Surrogate-model predictions

compound  symmetry  system  method  remark  (2+/1+) level's depth below the conduction band minimum [eV]
wurtzite GaN  P63mc  C on N's site next to interstitial C  ML-estimated HSE  shallow levels aren't counted  3.1